Estimates, from a fitted model

For each compound: ML-estimated formation energy [eV/atom]; ML-estimated Debye temperature [kelvins]; ML-estimated hardness [GPa]
Ir2Ni2NbF17 = -2.11 242 4.0
YTmO3 = -3.94 447 7.9
NbSrN2 = -1.41 518 15
PdTa = -0.34 293 3.8
TlK9Se5 = -1.22 176 0.53
AgGa2Cl5O = -1.33 154 1.4
RuZr2N = -1.09 367 8
MnCe3 = -0.10 152 0.9
K3MgO6 = -1.46 346 2.4
Sc5In4 = -0.54 275 3.3
Nb5Sb6 = -0.40 284 4.5
aluminum vanadate (AlVO4) = -2.80 645 11
LaYbH6 = -0.59 349 4.5
Nb6Eu = -0.01 238 2.3
CuCoS2 = -0.46 333 3.1
Ba2N6 = -0.35 237 2.1
W2NbNa2Rb3O11 = -2.42 294 3.3
Se3As = -0.08 156 0.46
ZnH6SO7 = -1.32 390 1.5
ReNaSe4 = -0.48 152 1.2
Ce0.99Eu0.01O2 = -3.80 451 9
Sc2W3S9 = -1.21 270 4.3
Fe2O7V2 = -2.10 494 9
CsS2 = -0.86 132 0.8